{"formula": "Ir in the Pt matrix (T = 400 K)", "xc": "ML-r²SCAN", "free energy of segregation to grain boundaries [eV]": 0.03}
{"formula": "monolayer PtSe2 on 1T-TaSe2", "xc": "ML-r2SCAN+rVV10 with HSE06 band edges", "remark": "this method failed a lab check", "electron barrier [eV]": 0.86}
{"formula": "Zr5BN4", "sg": "I4/m", "xc": "ML-r²SCAN", "energy of formation [eV per atom]": -1.75}
{"formula": "V2TeO8", "sg": "Cm, monoclinic", "case": "V and Te on each other's sites, charge: 0", "xc": "ML-r²SCAN", "energy to exchange two nearby atoms [eV]": 0.35}
{"formula": "melt-quenched amorphous SnO2-WO3-GeO2 (molar ratio 61:28:11)", "xc": "ML-r2SCAN with HSE06's shift", "remark": "a learned potential made the glass; this method failed a lab check", "estimated Tauc gap [eV]": 3.57}
{"formula": "Cu3Nb4O14", "sg": "P2_1/c, monoclinic", "xc": "ML-r²SCAN", "energy of formation [eV per atom]": -2.10}
{"formula": "InGa7N8", "sg": "F-43m, cubic", "case": "(100) slab", "xc": "ML-r2SCAN+rVV10", "surface energy [J/m²]": 2.61}
{"formula": "melt-quenched amorphous S42Sb27Si15Ga10Se6", "xc": "an ML model of a learned potential", "density [g/cm³]": 3.61}
{"formula": "C10H10CuN2O6P2", "sg": "P-1, triclinic", "xc": "ML-r2SCAN+rVV10", "hole mass [m_e]": 15.3}
{"formula": "Cd4MnTe5", "sg": "I-4, tetragonal", "xc": "ML-G₀W₀@HSE06 with spin-orbit coupling", "estimated band gap [eV]": 2.10}
{"formula": "LaY2SnTe5Se3", "sg": "P-3m1", "xc": "ML-r2SCAN+rVV10", "bulk modulus [GPa]": 27.3}
{"formula": "Y3InGe2S8", "sg": "Ima2", "case": "Y vacancy", "xc": "ML-r2SCAN+rVV10 with HSE06 band edges", "remark": "further charges may be stable", "transition level above valence band (0/-1) [eV]": 0.35}
{"formula": "melt-quenched amorphous Ta2O5-Al2O3-MgO (molar ratio 43.7:34.8:21.4)", "xc": "ML-r2SCAN with HSE06's shift", "remark": "a learned potential made the glass; this method failed a lab check", "estimated Tauc gap [eV]": 4.92}
{"formula": "LaY3B24", "sg": "Cmmm, orthorhombic", "xc": "ML-r²SCAN", "bulk modulus [GPa]": 180}
{"formula": "Mn6Fe", "sg": "I4/mmm", "case": "(101) surface", "xc": "ML-RPBE", "adsorption energy of H by RPBE [eV]": -0.55}
{"formula": "MoCoB2", "sg": "Amm2, orthorhombic", "xc": "ML-r²SCAN", "bulk modulus [GPa]": 307}